At the ML-DFT (r2SCAN) level, glaserite-type K3NaMo2O8 (P-3m1) shows an electron effective mass of 6.2 m0.
At the ML-r2SCAN+rVV10 level, orthorhombic SrCaAuAs (Pbam) shows an electron effective mass of 0.224 m0.
At the ML-r2SCAN+rVV10 level, monoclinic Ge9H9IO3 (P2_1) shows an electron effective mass of 1.26 m0.
According to ML-DFT (r2SCAN), orthorhombic Ca2BiVO6 (Cmc2_1) has an electron effective mass of 3.9 m0.
According to ML-r2SCAN+rVV10, rhombohedral MgIn2Cl6 (R3) has an electron effective mass of 1.00 m0.
According to ML-r2SCAN+rVV10, tetragonal Cs2K2LiI2Cl3 (P4/n) has an electron effective mass of 0.42 m0.
At the ML-r2SCAN+U level, FeLaO4Br (C2/c) shows an electron effective mass of 5.6 m0.
According to ML-r2SCAN+rVV10, tetragonal Fr2AuBr7 (I4/mmm) has an electron effective mass of 0.40 m0.